Estimates for ideal, clean interfaces

Task: estimate the ML-estimated r2SCAN+rVV10 result for a film of Pm(0001) (P63/mmc) on germanium telluride (11-20) (R3m) (remark: this method failed a lab check: work of separation).
Answer: work of interfacial separation 2.15 J m⁻²

Task: estimate the ML-estimated r2SCAN+rVV10 result for a film of barium orthoplumbate (110) (I4/mmm) on gallium nitride (100) (F-43m).
Answer: work of interfacial separation 2.59 J m⁻²

Q: What does ML-estimated r2SCAN+rVV10 give for a film of dimolybdenum carbide (101) (Pbcn) on hafnium germanate (112) (I41/a) (remark: this method failed a lab check: work of separation)?
A: The work of interfacial separation is 2.63 J m⁻².

Q: What does ML-estimated r2SCAN+rVV10 give for a film of zirconium monogermanide (001) (Pnma) on NbPd3(101) (I4/mmm)?
A: The work of interfacial separation is 3.55 J m⁻².

Q: What does ML-estimated r2SCAN+rVV10 give for a film of TbHg(100) (Pm-3m) on silver(110) (Fm-3m)?
A: The work of interfacial separation is 2.28 J m⁻².

Q: What does ML-estimated r2SCAN+rVV10 give for P42/mnm CrO2(101) on Pmmn Cu3Al(100)?
A: The work of interfacial separation is 2.51 J m⁻².

Task: estimate the ML-estimated r2SCAN+rVV10 result for a film of Ti3O(10-10) (P-31c) on HfMo2(111) (Fd-3m).
Answer: work of interfacial separation 4.49 J m⁻²

Task: estimate the ML-estimated r2SCAN+rVV10 result for a film of sodium(110) (Im-3m) on Nb3B2(111) (P4/mbm).
Answer: work of interfacial separation 1.57 J m⁻²

Q: What does ML-estimated r2SCAN+rVV10 give for Ca-ended calcium zirconate (010) covered by gold(001) (remark: this method failed a lab check: a work of adhesion's change between two substrates)?
A: The work of separation (WoS) is 1 J m⁻².

Q: What does ML-estimated r2SCAN+rVV10 give for a film of dihafnium silicide (211) (I4/mcm) on PrMg2(111) (Fd-3m)?
A: The work of interfacial separation is 2.34 J m⁻².

Task: estimate the ML-estimated r2SCAN+rVV10 result for antimony trioxide (100) covered by rhodium(111) (remark: this method failed a lab check: a work of adhesion's change between two substrates).
Answer: work of separation (WoS) 0.8 J m⁻²

Task: estimate the ML-estimated r2SCAN+rVV10 result for a film of LaOS(110) (Cmce) on lithium peroxide (10-10) (P63/mmc).
Answer: work of interfacial separation 1 J m⁻²

Task: estimate the ML-estimated r2SCAN+rVV10 result for Pbcn W2C(101) on R3m InSe(0001) (remark: this method failed a lab check: work of separation).
Answer: work of interfacial separation 1.95 J m⁻²

Task: estimate the ML-estimated r2SCAN+rVV10 result for a film of Ni3Ge(111) (Pm-3m) on platinum diselenide (0001) (P-3m1).
Answer: work of interfacial separation 1.31 J m⁻²

Q: What does ML-estimated r2SCAN+rVV10 give for aluminum phosphate (10−12) covered by niobium(110) (remark: this method failed a lab check: a work of adhesion's change between two substrates)?
A: The work of separation (WoS) is 1.97 J m⁻².

Task: estimate the ML-estimated r2SCAN+rVV10 result for a film of vanadium nitride (100) (Fm-3m) on tricalcium tungstate (001) (P21/c) (remark: this method failed a lab check: work of separation).
Answer: work of interfacial separation 1.4 J m⁻²

Task: estimate the ML-estimated r2SCAN+rVV10 result for a film of zirconium trisulfide (001) (P21/m) on rubidium hexachlorostannate (110) (Fm-3m).
Answer: work of interfacial separation 0.18 J m⁻²

Q: What does ML-estimated r2SCAN+rVV10 give for I4/mcm Hf2Si(101) on P-3m1 MgBe2N2(0001) (remark: this method failed a lab check: work of separation)?
A: The work of interfacial separation is 1.47 J m⁻².

Q: What does ML-estimated r2SCAN+rVV10 give for I41/amd Mo2N(001) on P213 CoSi(110)?
A: The work of interfacial separation is 3.34 J m⁻².

Task: estimate the ML-estimated r2SCAN+rVV10 result for a film of tungsten disilicide (101) (I4/mmm) on tantalum hemicarbide (10-10) (P-3m1).
Answer: work of interfacial separation 4.83 J m⁻²

Q: What does ML-estimated r2SCAN+rVV10 give for a film of Hf3Al3C5(0001) (P63/mmc) on tantalum dioxide (100) (P42/mnm)?
A: The work of interfacial separation is 2.67 J m⁻².

Task: estimate the ML-estimated r2SCAN+rVV10 result for Fm-3m Al(111) on R-3m RbLuO2(0001) (remark: this method failed a lab check: work of separation).
Answer: work of interfacial separation 0.38 J m⁻²

Q: What does ML-estimated r2SCAN+rVV10 give for a film of NbGa3(001) (I4/mmm) on zirconia(110) (Fm-3m) (remark: this method failed a lab check: work of separation)?
A: The work of interfacial separation is 1.46 J m⁻².

Task: estimate the ML-estimated r2SCAN+rVV10 result for a film of bismuth vanadate (010) (C2/c) on Sr3GeO(010) (Pnma).
Answer: work of interfacial separation 1.58 J m⁻²

Task: estimate the ML-estimated r2SCAN+rVV10 result for Fm-3m NiSi2(111) on Fd-3m ScNi2(111).
Answer: work of interfacial separation 3.84 J m⁻²

Task: estimate the ML-estimated r2SCAN+rVV10 result for a film of iridium(111) (Fm-3m) on nickel arsenide (10-11) (P63/mmc).
Answer: work of interfacial separation 3.25 J m⁻²

Task: estimate the ML-estimated r2SCAN+rVV10 result for a film of Nb5N6(0001) (P63/mcm) on HfRu(111) (Pm-3m).
Answer: work of interfacial separation 3.53 J m⁻²

Task: estimate the ML-estimated r2SCAN+rVV10 result for P3121 GeO2(10-11) on Fm-3m RbCl(100).
Answer: work of interfacial separation 0.58 J m⁻²

Task: estimate the ML-estimated r2SCAN+rVV10 result for a film of titanium digermanide (001) (Fddd) on neodymium monoselenide (100) (Fm-3m).
Answer: work of interfacial separation 1.59 J m⁻²

Q: What does ML-estimated r2SCAN+rVV10 give for Ga(010) on KCl(001) (rock salt structure) (remark: this method failed a lab check: a work of adhesion's change between two substrates)?
A: The work of separation (WoS) is 0.27 J m⁻².

Task: estimate the ML-estimated r2SCAN+rVV10 result for a film of zirconium nitride (100) (Fm-3m) on chromium monoboride (010) (Cmcm).
Answer: work of interfacial separation 2.93 J m⁻²

Task: estimate the ML-estimated r2SCAN+rVV10 result for a film of cobalt monosilicide (110) (P213) on hafnium oxide (110) (Fm-3m) (remark: this method failed a lab check: work of separation).
Answer: work of interfacial separation 1.49 J m⁻²